Crystal  Symmetry  Case  Theory  Remark  Result
MgNiMnO4  Imma  (110) surface, from the bulk band edges  ML-HSE  -  ionization potential 6.16 eV
glassy SnO<sub>2</sub>-In<sub>2</sub>O<sub>3</sub>-SiO<sub>2</sub> (22.6 mol% SiO<sub>2</sub> and 19 mol% In<sub>2</sub>O<sub>3</sub>, balance SnO<sub>2</sub>)  -  -  ML-r2SCAN with HSE06's shift  a learned potential made the glass; this method failed a lab check  predicted Tauc gap 2.63 eV
amorphous Si64Ta25La11 oxide  -  -  ML-r²SCAN  a learned potential made the glass  predicted bandgap energy with band tails included 4.06 eV
Ir(111)/wurtzite-type GaN(11−20)  -  -  ML-r2SCAN+rVV10 with HSE06 band edges  -  electron barrier height 1.53 eV
bilayer InTeBr  -  -  ML-r2SCAN+rVV10  this method failed a lab check  interfacial work of separation 0.203 J/m2
Mg<sub>3</sub>Ti<sub>2</sub>VN<sub>6</sub>  I-43m  -  ML-r²SCAN  -  incompressibility 217 GPa
VB (vanadium monoboride)  I4<sub>1</sub>/amd  -  ML-r²SCAN  -  modulus of elasticity in shear 249 GPa
amorphous Ga15Si11Na17S57  -  -  ML-r2SCAN with HSE06's shift  a learned potential made the glass; this method failed a lab check  predicted Tauc gap 3.04 eV
Ti<sub>2</sub>GeN  Cmcm  -  ML-r²SCAN  -  bulk resistivity at room temperature 29.3 uOhm cm
glassy Sb<sub>17</sub>Se<sub>19</sub>Te<sub>64</sub>  -  -  ML-r2SCAN with HSE06's shift  a learned potential made the glass; this method failed a lab check  predicted Tauc gap 0.58 eV
CsGeIO<sub>6</sub>  P6<sub>3</sub>22  -  ML-HSE  -  ε<sub>inf</sub> 2.85
La<sub>4</sub>SiAg<sub>2</sub>Ge<sub>2</sub>BPt<sub>2</sub>  R-3m  -  ML-r²SCAN  -  formation energy per atom -0.83 eV per atom